Pd (110)/Sr<sub>2</sub>In<sub>2</sub>O<sub>5</sub> (100) interface, lattice match 2 | ML-r2SCAN+rVV10 (remark: this method failed a lab check) | work of separation: 2.17 J m⁻²
Ca<sub>2</sub>V<sub>2</sub>O<sub>7</sub> (101)/monoclinic Ga<sub>2</sub>O<sub>3</sub> (100) interface | ML-r2SCAN+rVV10 (remark: this method failed a lab check) | work of separation: 0.69 J m⁻²